Estimated by a model fitted to DFT

Task: estimate the surrogate HSE06 result for one Mn atom in an interstitial position and As occupying one Ga site on neighbouring sites in zinc-blende GaAs.
Answer: binding energy (positive if they attract) (As_Ga(+1) + Mn_i(0) → As_Ga–Mn_i(+1)) 0.91 eV

Task: estimate the ML-estimated HSE06 result for C on O's site next to interstitial N in quartz-type GeO2.
Answer: fixed-charge binding energy for C_O(0) + N_i(-1) → C_O–N_i(-1) 2.45 eV

Q: What does ML-HSE06 give for Sr on the Hf sublattice directly beside Al substituting for Hf in HfO2 (space group Pca21)?
A: The binding energy for Al_Hf(0) + Sr_Hf(0) → Al_Hf–Sr_Hf(0) is 1.45 eV.

Task: estimate the estimated HSE06 result for a complex of nitrogen on the oxygen site and substitutional sodium on the indium sublattice in bixbyite In2O3.
Answer: equilibrium binding energy at the conduction band's bottom -0.54 eV

Q: What does estimated HSE06 give for B on C's site next to Mg on Si's site in 4H-SiC?
A: The binding energy for E_F pinned at mid-gap is -0.16 eV.

Task: estimate the surrogate HSE06 result for P on O's site next to Ta on Hf's site in HfZrO4 (space group Pc) (an ordered alloy).
Answer: binding energy of the +2 complex 0.28 eV

Task: estimate the ML-HSE06 result for Lu on Ga's site next to Ti on In's site in InGaZnO4 (space group P2/m) (an ordered alloy).
Answer: defect-pair binding energy for Lu_Ga(0) + Ti_In(+1) → Lu_Ga–Ti_In(+1) 0.15 eV

Task: estimate the ML-estimated HSE06 result for Na on the Al sublattice as a nearest neighbour of one H atom in an interstitial position in zinc-blende AlAs.
Answer: neutral complex dissociation energy 2.28 eV

Task: estimate the surrogate HSE06 result for F substituting for Si next to a Zn atom occupying a Si site in zinc-blende SiGe (an ordered alloy).
Answer: complex binding energy, F_Si(+2) + Zn_Si(-1) → F_Si–Zn_Si(+1) 1.66 eV

Q: What does ML-HSE06 give for a C atom occupying a Mo site next to substitutional N on the S sublattice in molybdenite (MoS2) (space group P63/mmc)?
A: The binding energy in the neutral charge state is 0.31 eV.

Q: What does ML-estimated HSE06 give for a nearest-neighbor pair of zirconium replacing a titanium atom and substitutional silicon on the titanium sublattice in rutile TiO2 (space group P42/mnm)?
A: The binding energy of the 0 complex is -0.03 eV.

Task: estimate the estimated HSE06 result for a complex of Nb at a Zn site and a H_i interstitial in wurtzite ZnO.
Answer: reaction energy gain for Nb_Zn(+1) + H_i(+1) → Nb_Zn–H_i(+2) -0.43 eV